Estimated by a model fitted to DFT

| compound | theory | work of separation (WoS) [J m-2] |
|---|---|---|
| Ti3AlC(111)/VNi3(112) interface | surrogate r²SCAN+rVV10 | 4.9 |
| I4/mmm Sr4P2O(001) on Fm-3m ThO2(111) | surrogate r²SCAN+rVV10 | 0.66 |
| Pt2Ge3(001)/PtSn(10-10) interface | surrogate r²SCAN+rVV10 | 1.89 |
| FeAs2(101)/ZnTe(100) interface | surrogate r²SCAN+rVV10 | 1.04 |